Mn₅Si₃ on silicon(111)
functional: ML-r²SCAN with HSE06 band edges
remark: this method failed a lab check
n-type SBH: 0.43 eV

TaV₅C₃(101̄) slab in No. 12
functional: ML-DFT (r2SCAN)
surface formation energy: 3.00 J/m2

BaCo9Si4 in I4/mcm, (001) surface
functional: ML-RPBE
hydrogen adsorption energy calculated with the RPBE functional: -0.50 eV

KSrYSi₂O₇ in No. 2, N-for-O substitution
functional: ML-r²SCAN with HSE06 band edges
remark: further charges may be stable
acceptor ionization energy (0/-): 2.60 eV

tantalum(V) oxide in No. 15
functional: ML-hybrid DFT (HSE06)
static dielectric constant κ: 31.2

Lu₂O₂(O₂) in No. 14
functional: ML-DFT (r2SCAN)
hole effective mass m_p*: 2.12 mₑ

amorphous Al39Sc34Ti18Si9 oxide
functional: ML-DFT (r2SCAN)
remark: a learned potential made the glass
formation energy E_f: -3.27 eV atom⁻¹

KCsS in No. 194
functional: ML-hybrid DFT (HSE06)
estimated E_g: 3.31 eV